Output of a DFT surrogate for real and hypothetical materials (not simulated directly)

We ran ML-DFT-r2SCAN on the (010) surface plane of strontium niobium vanadium oxide SrNbVO₆ in Pnc2, #30 and found that its E_surf is 0.7 J/m^2.
We ran an ML model of a dielectric-dependent hybrid + spin-orbit coupling on β-Al0.75Ga1.25O3/β-In0.25Ga1.75O3 on β-Al0.5In0.25Ga1.25O3(010) (remark: this method failed a lab check) and found that its ΔEc (β-In₀.₂₅Ga₁.₇₅O₃ relative to β-Al₀.₇₅Ga₁.₂₅O₃) is -1.0 eV.
When the lithium calcium chromium nitride Li₄Ca₃Cr₂N₆ in C2/m, #12 is calculated with ML-DFT-HSE06, the estimated E_gap is 1.4 eV.
We ran ML-r2SCAN with HSE06 band edges on Li incorporated on the Hg sublattice in sodium mercury oxide Na₂HgO₂ in I4/mmm, #139 (remark: further charges may be stable) and found that its transition level ε(0/-1) measured from the VBM is 1.5 eV.
We ran ML-r2SCAN+rVV10 on Ir₂Se₂BrCl in P1, #1 and found that its electron effective mass is 0.6 m₀.
We ran ML-DFT-r2SCAN on Zn₂Ge₂O₅ in Cc, #9 and found that its estimated E_gap is 2.7 eV.
When monolayer α-In2Se3 (tetrahedral In down) on Ga(010) is calculated with ML-r2SCAN+rVV10 with HSE06 band edges (remark: this method failed a lab check), the Schottky barrier to the conduction band is 0.3 eV.
We ran ML-DFT-r2SCAN on a dilute As solute in Zr in I4/mmm, #139 and found that its heat of solution with respect to the pure elemental solute is -1.7 eV.
We ran ML-r2SCAN+U on the titanium nickel molybdenum oxide TiNi₅Mo₂O₁₃ in P3m1, #156 and found that its shear modulus is 51 GPa.
When the Co-Ta-Cu compound Co₂TaCu in Fm3̄m, #225 is calculated with ML-DFT-r2SCAN (remark: without LO-TO splitting), the ω_max(Γ) is 259 cm^-1.
When the potassium sodium molybdenum bromide K₂NaMoBr₆ in Fm3̄m, #225 is calculated with ML-r2SCAN+U+rVV10, the mh is 2.0 m₀.
When the Hf-Ti-In compound HfTi₄In₅ in P4/mmm, #123 is calculated with ML-DFT-r2SCAN, the heat of formation is -0.3 eV atom⁻¹.
We ran ML-DFT-r2SCAN on Sr₂SiS₄ in P2₁, #4 and found that its electron effective mass is 1.0 m₀.
When a-La₀.₇₃Ta₀.₂₇O₁.₇₇ is calculated with ML-r2SCAN+rVV10 (remark: a learned potential made the glass), the formation energy is -3.6 eV atom⁻¹.
When amorphous Al64Si36 is calculated with ML-DFT-r2SCAN (remark: a learned potential made the glass), the density is 3.4 g/cm3.
We ran ML-r2SCAN+rVV10 on a film of TiAl(001) on Si₂N₂O(110) (remark: this method failed a lab check) and found that its work of separation (WoS) is 3.1 J/m^2.